crystal  space group  case  functional  result
Mg2Cd  I4_1/amd  (001) surface  ML-RPBE  work function 3.63 eV
V8O8(CO2)F8  P-1  -  ML-r2SCAN+U  mean electron effective mass 7.8 electron masses